Approximate values from a learned model for known or invented materials

Formula, Space group, System, Functional, Remark, Result
AgBa2GaS4, #121, "(001) surface plane, from the bulk band edges", ML-HSE06 hybrid DFT, -, valence band maximum below the vacuum level 5.70 eV
double-layer Ag2IF(H2O), -, -, ML-r2SCAN+rVV10, this method failed a lab check, interlayer separation energy 0.568 J/m²
PdGa2, #139, -, ML-r2SCAN meta-GGA, -, estimated energy band gap 0.00 eV
NaZn3BiO6, #167, -, ML-r2SCAN meta-GGA, without LO-TO splitting, top zone-centre optical mode 625 cm^-1